{"formula": "Li3YSb2", "sg": "P-3m1", "xc": "ML-r2SCAN shifted to the HSE06 gap", "ordinary index no at 589 nm (E ⊥ c)": 4.3}
{"formula": "Y6Ag5Sn", "sg": "Immm", "xc": "ML-r2SCAN", "interband ε2 at 0.5 eV": 70}
{"formula": "Ni(001) deposited on N-terminated Ta2N(−12−11) (ε-Fe2N type)", "xc": "ML-r2SCAN+rVV10", "remark": "this method failed a lab check", "θc [°]": 67}
{"formula": "SrMg2(PO4)2", "sg": "R-3", "xc": "ML-r2SCAN+U", "vibrational Helmholtz free energy at 600 K [meV/atom]": -6}